Estimated by a model fitted to DFT

With ML-predicted r2SCAN+rVV10, we obtain for P-6m2 TaN(10-10) on Pm-3m LiTl(100) a W_sep of 1.74 J m⁻².

With ML-predicted r2SCAN+rVV10, we obtain for orthorhombic Cr3C2(001) grown on orthorhombic Cu3Al(021) a W_sep of 3.72 J m⁻².

Calculations on cubic SrHg(110) grown on cubic Co3O4(110) with ML-predicted r2SCAN+rVV10 (remark: this method failed a lab check: work of separation) yield a W_sep of 3.15 J m⁻².

With ML-predicted r2SCAN+rVV10, we obtain for Cmcm Hf3AlN(010) on P4/mmm NbRu(101) a W_sep of 4.56 J m⁻².

With ML-predicted r2SCAN+rVV10, we obtain for rhombohedral Sb(01-15) grown on cubic AlP(110) (remark: this method failed a lab check: work of separation) a W_sep of 0.52 J m⁻².

With ML-predicted r2SCAN+rVV10, we obtain for orthorhombic Ga(001) grown on rhombohedral Sb2Te3(0001) (remark: this method failed a lab check: work of separation) a W_sep of 0.6 J m⁻².

Calculations on I4/mcm Ta2B(101) on Fd-3m LaPt2(110) with ML-predicted r2SCAN+rVV10 yield a W_sep of 4.47 J m⁻².

Calculations on C2/m Nb6C5(11-1) on R-3m NaN3(01-12) with ML-predicted r2SCAN+rVV10 (remark: this method failed a lab check: work of separation) yield a W_sep of 1.2 J m⁻².

With ML-predicted r2SCAN+rVV10, we obtain for trigonal PdTe2(0001) grown on cubic LaSn3(111) a W_sep of 1.09 J m⁻².

Calculations on cubic HfIr3(111) grown on rhombohedral NaBiO3(0001) with ML-predicted r2SCAN+rVV10 (remark: this method failed a lab check: work of separation) yield a W_sep of 3.82 J m⁻².

With ML-predicted r2SCAN+rVV10, we obtain for tetragonal YSi2(001) grown on monoclinic Bi2In4S9(100) (remark: this method failed a lab check: work of separation) a W_sep of 0.63 J m⁻².

Calculations on Cmcm FeAl6(100) on R-3m PtCoO2(01-12) with ML-predicted r2SCAN+rVV10 yield a W_sep of 2.89 J m⁻².

With ML-predicted r2SCAN+rVV10, we obtain for I41md NbAs(001) on P4/nmm LaCuOS(001) (remark: this method failed a lab check: work of separation) a W_sep of 2.46 J m⁻².

With ML-predicted r2SCAN+rVV10, we obtain for AgMg(110) on AlF3(01−12) (rhombohedral trifluoride structure) (remark: this method failed a lab check: a work of adhesion's change between two substrates) a W_sep of 0.61 J m⁻².

Calculations on P63/mmc Ti(10-11) on Cmcm HfGe2(010) with ML-predicted r2SCAN+rVV10 yield a W_sep of 4.34 J m⁻².

With ML-predicted r2SCAN+rVV10, we obtain for the interface between Mg(0001) and NbSi2(0001) (C40 type) (remark: this method has passed no lab check, and failed one on pairs that react) a W_sep of 2.07 J m⁻².

With ML-predicted r2SCAN+rVV10, we obtain for Fd-3m ScNi2(111) on R-3 ScCl3(0001) (remark: this method failed a lab check: work of separation) a W_sep of 0.71 J m⁻².

With ML-predicted r2SCAN+rVV10, we obtain for tetragonal CuBSe2(101) grown on tetragonal ZnF2(100) a W_sep of 0.41 J m⁻².

Calculations on the interface between Zr(0001) and Mo2C(111) (ζ-Fe2N type) with ML-predicted r2SCAN+rVV10 (remark: this method has passed no lab check, and failed one on pairs that react) yield a W_sep of 4.33 J m⁻².

Calculations on rhombohedral CuInO2(11-20) grown on cubic CsPbBr3(100) with ML-predicted r2SCAN+rVV10 yield a W_sep of 0.8 J m⁻².

Calculations on tetragonal Sn(110) grown on cubic DyH2(110) with ML-predicted r2SCAN+rVV10 yield a W_sep of 1.29 J m⁻².

Calculations on Pm-3n Nb3Au(111) on P63mc ZnS(10-10) [4H polytype] with ML-predicted r2SCAN+rVV10 (remark: this method failed a lab check: work of separation) yield a W_sep of 2.24 J m⁻².

Calculations on monoclinic TaSb2(20-1) grown on hexagonal Er(10-10) with ML-predicted r2SCAN+rVV10 yield a W_sep of 2.54 J m⁻².

Calculations on Pm-3m BaNbO3(110) on P63/mcm Zr5Si3(10-10) with ML-predicted r2SCAN+rVV10 yield a W_sep of 2.41 J m⁻².

With ML-predicted r2SCAN+rVV10, we obtain for Ag(111) on ZnGa2O4(001) (spinel structure) (remark: this method failed a lab check: a work of adhesion's change between two substrates) a W_sep of 1.07 J m⁻².

With ML-predicted r2SCAN+rVV10, we obtain for Pm-3m Ni3Si(110) on P3221 SiO2(10-10) (remark: this method failed a lab check: work of separation) a W_sep of 2.64 J m⁻².

Calculations on cubic V3Sb(111) grown on rhombohedral NaYS2(0001) with ML-predicted r2SCAN+rVV10 (remark: this method failed a lab check: work of separation) yield a W_sep of 1.24 J m⁻².

Calculations on P-6m2 MoC(10-11) on P6/mmm HfB2(10-11) with ML-predicted r2SCAN+rVV10 yield a W_sep of 3.68 J m⁻².

Calculations on cubic ScSe(100) grown on cubic Na(100) with ML-predicted r2SCAN+rVV10 yield a W_sep of 0.44 J m⁻².

With ML-predicted r2SCAN+rVV10, we obtain for cubic TaC(100) grown on cubic YP(100) a W_sep of 1.13 J m⁻².

Calculations on Pm-3m TiTc(100) on P-3m1 TiSe2(0001) with ML-predicted r2SCAN+rVV10 yield a W_sep of 2.21 J m⁻².

With ML-predicted r2SCAN+rVV10, we obtain for cubic ScSb(100) grown on cubic CrN(100) (remark: this method failed a lab check: work of separation) a W_sep of 1.31 J m⁻².